Estimates for ideal, clean interfaces

CaMg2Sb2(0001)/RbDyO2(10-11) interface
functional: surrogate r²SCAN+rVV10
work of separation: 0.77 J/m²

Pm-3m Ni3Ge(111) on P63/mcm Ta5N6(0001)
functional: surrogate r²SCAN+rVV10
work of separation: 3.09 J/m²

TiB2(0001)/BeO(0001)A interface
functional: surrogate r²SCAN+rVV10
remark: this method failed a lab check: work of separation
work of separation: 3.38 J/m²

monoclinic Al2O3(100)/InPS4(100) interface
functional: surrogate r²SCAN+rVV10
work of separation: 0.24 J/m²

LiZn(100)/MgB2(10-11) interface
functional: surrogate r²SCAN+rVV10
work of separation: 1.89 J/m²

Pt(111) on YB6(111) (calcium hexaboride structure)
functional: surrogate r²SCAN+rVV10
remark: this method has passed no lab check, and failed one on pairs that react
work of separation: 3.56 J/m²

NdGa2(0001)/W2C(101) interface
functional: surrogate r²SCAN+rVV10
work of separation: 3.83 J/m²

PdCoO2(01-12)/CrB4(001) interface
functional: surrogate r²SCAN+rVV10
work of separation: 2.87 J/m²

RuAl(100)/Ni3C(11-23) interface
functional: surrogate r²SCAN+rVV10
work of separation: 4.77 J/m²

MoGe2(001)/ZnPtF6(01-12) interface
functional: surrogate r²SCAN+rVV10
remark: this method failed a lab check: work of separation
work of separation: 1.43 J/m²

NdCd(110)/BaCO3(001) interface
functional: surrogate r²SCAN+rVV10
remark: this method failed a lab check: work of separation
work of separation: 0.89 J/m²

R-3m CuGaO2(01-12) on C2/m BaBiO3(111)
functional: surrogate r²SCAN+rVV10
work of separation: 1.09 J/m²

Tb(0001)/TbTe(100) interface
functional: surrogate r²SCAN+rVV10
work of separation: 1.31 J/m²

BiOF(001)/GaAs(110) interface
functional: surrogate r²SCAN+rVV10
work of separation: 0.33 J/m²

WSi2(001)/TaB2(10-12) interface
functional: surrogate r²SCAN+rVV10
work of separation: 4.1 J/m²

HfB12(110)/Ti2AlN(0001) interface
functional: surrogate r²SCAN+rVV10
work of separation: 5.52 J/m²

WC(11-20)/Sr2Si(001) interface
functional: surrogate r²SCAN+rVV10
remark: this method failed a lab check: work of separation
work of separation: 2.22 J/m²

ZrRh3(100)/PbSe(100) interface
functional: surrogate r²SCAN+rVV10
remark: this method failed a lab check: work of separation
work of separation: 2.3 J/m²

NaYS2(0001)/hexagonal MoTe2(0001) interface
functional: surrogate r²SCAN+rVV10
work of separation: 0.27 J/m²

Pb(001) on AlPO4(10−12) (berlinite structure)
functional: surrogate r²SCAN+rVV10
remark: this method failed a lab check: a work of adhesion's change between two substrates
work of separation: 0.25 J/m²

Ni3N(0001)/HfGeTe4(010) interface
functional: surrogate r²SCAN+rVV10
remark: this method failed a lab check: work of separation
work of separation: 1.47 J/m²

Zr-ended Zr2SnC(0001) covered by NiAl(110)
functional: surrogate r²SCAN+rVV10
remark: this method has passed no lab check, and failed one on pairs that react
work of separation: 3.89 J/m²

ScS(100)/AlInN2(110) [wurtzite (10-10)] interface
functional: surrogate r²SCAN+rVV10
remark: this method failed a lab check: work of separation
work of separation: 1.62 J/m²

Si(110)/ZnTe(110) interface
functional: surrogate r²SCAN+rVV10
work of separation: 1.19 J/m²

Ga(010) on SiO2(100) (rutile structure)
functional: surrogate r²SCAN+rVV10
remark: this method failed a lab check: a work of adhesion's change between two substrates
work of separation: 0.24 J/m²

Pa-3 PdSb2(110) on P-6m2 ZrTe(10-11)
functional: surrogate r²SCAN+rVV10
work of separation: 2.18 J/m²

PbI2(0001)/SrTiO3(110) interface
functional: surrogate r²SCAN+rVV10
work of separation: 0.27 J/m²

PbWO4(001) covered by Rh(001)
functional: surrogate r²SCAN+rVV10
remark: this method failed a lab check: a work of adhesion's change between two substrates
work of separation: 1.18 J/m²

ErMg(111)/CeO2(110) interface
functional: surrogate r²SCAN+rVV10
remark: this method failed a lab check: work of separation
work of separation: 2.55 J/m²

Ca2GeO4(100)/MgWO4(010) interface
functional: surrogate r²SCAN+rVV10
work of separation: 0.73 J/m²

PtSn2(110)/LaCuO3(11-20) interface
functional: surrogate r²SCAN+rVV10
work of separation: 1.8 J/m²

P63/mmc WSe2(0001) on I41/amd BaCu2O2(100)
functional: surrogate r²SCAN+rVV10
work of separation: 0.57 J/m²